Task: estimate the ML-r2SCAN+rVV10 result for 50.6HfO2·20.9Al2O3·22.8SiO2·5.7Nb2O5 glass (remark: a learned potential made the glass).
Answer: ΔEf -3.33 eV per atom

Task: estimate the ML-r2SCAN result for amorphous Ti51Al41Hf8 oxide (remark: a learned potential made the glass).
Answer: total dielectric constant (electronic + ionic) 18.7

Q: What does ML-r2SCAN+rVV10 with HSE06 band edges give for monolayer WSSe (Se side down) on HfN(100) (remark: this method failed a lab check)?
A: The n-type barrier height is 0.36 eV.

Q: What does ML-r2SCAN+rVV10 give for CaIn2Se4 [I-4] (at 300 K)?
A: The lattice thermal conductivity κl in the absence of isotopic disorder is 0.89 W m-1 K-1.

Task: estimate the ML-r2SCAN+rVV10 result for Ge2SiS6 [P42/m, no. 84].
Answer: average electron effective mass 0.85 m0

Task: estimate the ML-HSE06 on a learned potential's paths result for migration of the magnesium interstitial in magnesium tellurite [Pnma, no. 62] (ion charge: 2, path: the easiest).
Answer: migration barrier 0.56 eV

Task: estimate the ML-r2SCAN result for Nb2Zr3CTe4 [P-3m1, no. 164].
Answer: shear elastic modulus 44.9 GPa

Task: estimate the ML-r2SCAN result for Ru2TaNb3 [P4/mmm, no. 123].
Answer: ħω_p 4.63 eV

Task: estimate the ML-r2SCAN+rVV10 with HSE06 band edges result for a TiN (001)/baddeleyite-structured ZrO2 (001) stack.
Answer: n-type barrier height 0.87 eV

Q: What does ML-r2SCAN give for Ca5Ge3F(110) surface [I4/mcm, no. 140]?
A: The work function Φ is 2.83 eV.

Task: estimate the ML-HSE06 result for SnBa2Br6 [P-31m, no. 162].
Answer: predicted Eg 3.87 eV

Q: What does ML-HSE06 with spin–orbit coupling give for In0.1875Ga0.8125As0.625Sb0.375/GaSb on GaSb(110) (remark: this method failed a lab check)?
A: The valence-band edge of In0.1875Ga0.8125As0.625Sb0.375 above that of GaSb is -0.18 eV.